Machine-learning estimates, not calculations

ML-r2SCAN+rVV10 gives a Rh (001)/WO<sub>3</sub> (−101) (monoclinic tungsten trioxide structure) stack (remark: this method failed a lab check: a work of adhesion's change between two substrates) a work of separation of 0.99 J m⁻².
ML-r2SCAN+rVV10 predicts that an Al (111) (Fm-3m)/NbTe<sub>4</sub> (110) (P4/mcc) junction has a work of separation of 0.81 J m⁻².
ML-r2SCAN+rVV10 predicts that an Y<sub>6</sub>WO<sub>12</sub> (10-11) (R-3)/Ag<sub>2</sub>BaGeS<sub>4</sub> (110) (I-42m) junction has a work of separation of 1.52 J m⁻².
ML-r2SCAN+rVV10 gives an Au (001)/PbF<sub>2</sub> (110) (fluorite structure) stack (remark: this method failed a lab check: a work of adhesion's change between two substrates) a work of separation of 0.57 J m⁻².
ML-r2SCAN+rVV10 gives a MnGa (001) (P4/mmm)/BaTe (100) (Fm-3m) junction (remark: this method failed a lab check: work of separation) a work of separation of 0.89 J m⁻².
ML-r2SCAN+rVV10 predicts that Fd-3m Gd2Sn2O7(110) on Pca21 HfO2(110) has a work of separation of 2.01 J m⁻².
ML-r2SCAN+rVV10 gives R-3m CaCN2(01-12) on I-42d ZnGeP2(100) a work of separation of 0.58 J m⁻².
ML-r2SCAN+rVV10 predicts that an YScO<sub>3</sub> (110) (Pnma)/WS<sub>2</sub> (0001) (P6<sub>3</sub>/mmc) junction has a work of separation of 0.34 J m⁻².
ML-r2SCAN+rVV10 gives P21212 Pd7Se4(010) on F-43m TiPtGe(110) (remark: this method failed a lab check: work of separation) a work of separation of 2.81 J m⁻².
ML-r2SCAN+rVV10 gives a Sc<sub>2</sub>C (0001) (P-3m1)/V<sub>3</sub>B<sub>4</sub> (001) (Immm) junction a work of separation of 3.08 J m⁻².
ML-r2SCAN+rVV10 predicts that a WC (10-10) (P-6m2)/KLaS<sub>2</sub> (10-14) (R-3m) junction (remark: this method failed a lab check: work of separation) has a work of separation of 0.9 J m⁻².
ML-r2SCAN+rVV10 predicts that a LaPd<sub>3</sub> (100) (Pm-3m)/BiOI (001) (P4/nmm) junction (remark: this method failed a lab check: work of separation) has a work of separation of 0.8 J m⁻².
ML-r2SCAN+rVV10 gives I4/mmm NbPd3(101) on I41md NbAs(001) a work of separation of 5 J m⁻².
ML-r2SCAN+rVV10 gives P-3m1 Sb2Te(0001) on R-3m Y2C(10-14) a work of separation of 2 J m⁻².
ML-r2SCAN+rVV10 predicts that a Gd<sub>2</sub>BiO<sub>2</sub> (103) (I4/mmm)/Co (10-10) (P6<sub>3</sub>/mmc) junction has a work of separation of 2.11 J m⁻².
ML-r2SCAN+rVV10 predicts that a LaCuO<sub>2</sub> (01-12) (R-3m)/MgSe (100) (Fm-3m) junction has a work of separation of 1.03 J m⁻².
ML-r2SCAN+rVV10 gives a Rh (111)/HfSi<sub>2</sub> (101) (C49 structure) stack (remark: this method has passed no lab check, and failed one on pairs that react) a work of separation of 4.59 J m⁻².
ML-r2SCAN+rVV10 gives a HfTe<sub>3</sub> (001) (P2<sub>1</sub>/m)/VRh<sub>3</sub> (100) (Pm-3m) junction a work of separation of 2.23 J m⁻².
ML-r2SCAN+rVV10 gives a WSi<sub>2</sub> (001) (I4/mmm)/YP (100) (Fm-3m) junction a work of separation of 1.55 J m⁻².
ML-r2SCAN+rVV10 gives a HfRu (100) (Pm-3m)/CoSi (100) (P2<sub>1</sub>3) junction a work of separation of 4.9 J m⁻².
ML-r2SCAN+rVV10 predicts that Fm-3m Cu(100) on Cmce Ga(100) has a work of separation of 2.4 J m⁻².
ML-r2SCAN+rVV10 predicts that a CaWO<sub>4</sub> (112) (I4<sub>1</sub>/a)/RbLuO<sub>2</sub> (10-14) (R-3m) junction has a work of separation of 0.85 J m⁻².
ML-r2SCAN+rVV10 gives Ga(010) on CaO(001) (rock salt structure) (remark: this method failed a lab check: a work of adhesion's change between two substrates) a work of separation of 0.68 J m⁻².
ML-r2SCAN+rVV10 predicts that a MoP (10-10) (P-6m2)/WP<sub>2</sub> (021) (Cmc2<sub>1</sub>) junction has a work of separation of 1.57 J m⁻².